Machine-learning estimates for real and hypothetical materials

Calculations on monoclinic C$_{2}$H$_{8}$N$_{5}$O$_{3}$P in P2$_{1}$/c with ML-DFT (r2SCAN) yield an average LTC at 300 K excluding isotope scattering, from r2SCAN Boltzmann transport calculations of 1.9 W/mK.